Predictions of a model fitted to DFT for possibly hypothetical materials (not first-principles results).

NbRuCaMg [P4/mmm]
functional: ML-r²SCAN
reflectivity at the dip wavelength: 47.0 %

molybdenum dioxide (10$\bar{1}$) [P2$_{1}$/c] grown on Ti$_{2}$AlN (0001) [P6$_{3}$/mmc], coincidence cell 2
functional: ML-r2SCAN+rVV10
minimum atom–atom distance between film and substrate: 1.94 angstrom

Na$_{3}$O$_{3}$Y [P2$_{1}$/c], at T = 300 K
functional: ML-r²SCAN
percentage contribution of four-phonon processes to the scattering of heat-carrying phonons: 9.7

F$_{22}$Mn$_{12}$OS [P$\bar{1}$]
functional: ML-r2SCAN+U shifted to the HSE06 gap
refractive index at 589 nm: 1.65

Co$_{2}$Cr$_{3}$InO$_{4}$S$_{4}$ [P6$_{3}$mc], at T = 300 K
functional: ML-r²SCAN
phonon thermal conductivity for a grain size of 100 nm: 3.80 W m-1 K-1

GeLa$_{2}$Rh$_{2}$ [C2/c]
functional: ML-r²SCAN
optical reflectivity R at 450 nm: 49.8 %

tin (100) [I4$_{1}$/amd] grown on molybdenum ditelluride (001) [P2$_{1}$/m], coincidence cell 2
functional: ML-r2SCAN+rVV10
ΔΦ (Sn relative to MoTe$_{2}$): -0.70 eV

Au$_{3}$Ca$_{4}$Ge$_{12}$Ni$_{6}$Pd$_{3}$Zn$_{2}$ [I4/mmm]
functional: ML-r²SCAN
μ_0M_s: 0.018 T